Surrogate-model predictions

{"compound": "body-centered tetragonal In (110) deposited on rhombohedral Y6WO12 (10-11)", "method": "ML-r2SCAN+rVV10", "remark": "this method failed a lab check: work of separation", "W_sep [J m⁻²]": 0.95}
{"compound": "tetragonal Ti5Si4 (001) deposited on cubic MgAu (100)", "method": "ML-r2SCAN+rVV10", "W_sep [J m⁻²]": 2.81}